compound, space group, case, functional, result
fcc Pt, -, single manganese impurity atom, ML-r²SCAN, solution energy E_sol (elemental solute reference) -2.15 eV
tetragonal lanthanum nickel zinc carbide (La2NiZnC), "P4/mmm, No. 123", -, ML-r²SCAN, estimated band gap 0.00 eV